interface of InxGa1−xAs (x = 0.4375) with Hg0.25Zn0.375Mg0.375S0.0625Se0.9375 on a (001) InP substrate | ML-HSE06 + spin-orbit coupling (remark: this method failed a lab check) | conduction-band offset (second layer minus the first layer): 0.26 eV
Mg3ZnTe4 (P1, triclinic) | ML-HSE | estimated bandgap: 2.97 eV
Er2HfS5 (Pnma, orthorhombic), antimony incorporated on the sulfur sublattice | ML-HSE (remark: further charges may be stable; 4f levels left out) | (+1/0) level relative to the valence band maximum: 1.03 eV
SrNiB3 (P21/m, monoclinic), neutral strontium-site vacancy, Sr-rich regime | ML-r²SCAN | E_f: 2.68 eV
HfZnAsN (P4/nmm, tetragonal) | ML-r²SCAN | estimated bandgap: 0.65 eV
SiO2/HfO2 (amorphous, oxide dipole layer with Ge/U = 50/50) | ML-r²SCAN (remark: a learned potential made the glass; this method failed a lab check; the HfO2 is largely crystalline) | Vt shift: -0.202 V
CdMn2S3(110) surface (Cmc21, orthorhombic) | ML-r²SCAN | ionization potential: 6.11 eV
BaLa2Ir (R3m, rhombohedral) | ML-r²SCAN | bulk elastic modulus: 20.5 GPa
BeGeN2 (Pmc21, orthorhombic), boron incorporated on the germanium sublattice | an ML model of the study of a defect (r²SCAN, against HSE06's band edges) (remark: further charges may be stable) | E_f(defect) at EF = (EV + EC)/2 for the most favorable chemical potentials: 1.24 eV
Mg (Im-3m), dilute Zr solute | ML-r²SCAN | ΔH_sol (elemental solute reference): 0.67 eV
Dy12Ge5Te28 (P1, triclinic) | ML-r²SCANh | optical permittivity ε_opt: 10.6
film of VRh3 on GaN(0001) | ML-r²SCAN with HSE06 band edges (remark: this method failed a lab check) | n-type barrier height: 1.55 eV
AgCr2Se4 (Fd-3m, cubic) | ML-r²SCAN | elastic shear modulus: 16.8 GPa
EuF3 (P-31c, trigonal) | ML-HSE06+D3 | estimated bandgap: 5.07 eV
1L BiOBr on a Sn(100) electrode | ML-r²SCAN+rVV10 | work of separation without relaxation: 0.28 J/m2
P4Si3 (P-4m2, tetragonal) | ML-r²SCAN | formation energy per atom: -0.13 eV per atom
Ca2TiSnSi2O10 (P-1, triclinic), niobium incorporated on the titanium sublattice | ML-r²SCAN with HSE06 band edges (remark: further charges may be stable) | (0/-1) level relative to the valence band maximum: 4.78 eV
interface of HgxCd1−xTe (x = 0.6875) with Zn0.1875Cd0.25Mg0.5625Te on a (110) CdTe substrate | ML-HSE06 + spin-orbit coupling (remark: this method failed a lab check) | conduction-band offset (second layer minus the first layer): 1.32 eV
interface of SrxPb1−xTiO3 (x = 0.5) with BaTiO3 on a (001) NdGaO3 substrate | an ML model of a dielectric-dependent hybrid + spin-orbit coupling (remark: this method failed a lab check) | valence-band offset (first layer minus the second layer): 0.94 eV
La6Ta8Al4Ga3Ir9 (P1, triclinic) | ML-r²SCAN | formation energy per atom: -0.73 eV per atom
SrCaGeTe4 (I-4, tetragonal) | ML-r²SCAN | electronic dielectric permittivity εel (r2SCAN meta-GGA): 7.88
Na3AuO3 (Imma, orthorhombic) | ML-r²SCAN+rVV10 (remark: without LO-TO splitting) | highest phonon wavenumber at q = 0 (without LO–TO splitting): 597 cm-1
Ca4SrF10(121) surface (I4/m, tetragonal), from the bulk band edges | ML-HSE | ionization potential: 9.48 eV
Th2TiC2 (C2/c), (131) surface | ML-r²SCAN | surface energy γ: 1.30 J/m2